Machine-learning estimates:

When the neutral point defect V(Zr) in cubic zirconium aluminum carbide Zr2Al21C6 [Fm-3m, cubic] (at the Zr-rich extreme) is calculated with ML-r2SCAN, the defect formation energy is 2.45 eV.